orthorhombic Sc5Te2 (space group Cmcm, orthorhombic) was studied in ML-r2SCAN+rVV10, where its bare plasma frequency ω_pl equals 2.03 eV.

monoclinic ordered Na0.5Li1.5MnCo2O6 (space group C2/m, monoclinic) was studied in ML-r2SCAN+U and HSE06, where its total (electronic + ionic) dielectric constant equals 10.8.

A missing Pd atom in orthorhombic CuPdScO4 (space group Imma, orthorhombic) was studied in ML-r2SCAN with HSE06 band edges (remark: further charges may be stable), where its (+1/0) charge transition level above the VBM equals 0.39 eV.

Within ML-r2SCAN+rVV10, a-SnO2-ZnO-Al2O3 (molar ratio 51.1:35.2:13.6) (remark: a learned potential made the glass) is found to have a ρ of 5.67 g/cc.

cubic MnCo2S4 (space group Fd-3m, cubic) was studied in ML-r2SCAN+U, where its hole effective mass equals 3.13 m0.

triclinic ZnAl2VO6 (space group P1, triclinic) was studied in ML-hybrid DFT (HSE06), where its electronic part of the relative permittivity (ε_el) equals 4.10.

Within ML-r2SCAN+rVV10, monoclinic Mg6OSe3S2 (space group C2/m, monoclinic) is found to have a bulk modulus B of 82 GPa.

a film of Ti3Sn on a-HfO2 was studied in ML-DFT (r2SCAN) (remark: a learned potential made the glass; this method failed a lab check), where its EWF equals 3.61 eV.

Cmcm BaZnOS(010) on Pm-3m Ca3PN(110) was studied in ML-r2SCAN+rVV10 with HSE06 band edges, where its VBO (BaZnOS − Ca3PN) equals -3.17 eV.

ScPd2Ga deposited on ZnO(000-1) was studied in ML-DFT (r2SCAN), where its interfacial energy γ equals -2.78 J/m2.

Hg2MnI4 (space group P-42m) was studied in ML-r2SCAN+U+rVV10, where its formation energy from the elements equals -0.46 eV atom⁻¹.

Within an ML model of a dielectric-dependent hybrid + spin-orbit coupling, the β-(AlxGa1−x)2O3 (x = 0.25)–β-(AlxIn1−x)2O3 (x = 0.75) heterointerface, pseudomorphic on β-Al1.5Co0.5O3(−201) (remark: this method failed a lab check) is found to have a VBO (β-Al0.5Ga1.5O3 − β-Al1.5In0.5O3) of -0.05 eV.